Estimates from a network trained on simulations for real and hypothetical materials (not first-principles results):

Calculations on orthorhombic CaPd2Mg (No. 59) with ML-r²SCAN+rVV10 yield a bulk modulus of 63 GPa.
Calculations on tetragonal ThZr4B6TeC2 (No. 139) with ML-DFT (r2SCAN) yield a bulk modulus of 155 GPa.
Calculations on BaV3(ZrO3)4 (P1) with ML-r²SCAN+U yield a bulk modulus of 165 GPa.
Calculations on orthorhombic Hf12Ga3AgSb2C6 (No. 65) with ML-DFT (PBEsol) yield a bulk modulus of 151 GPa.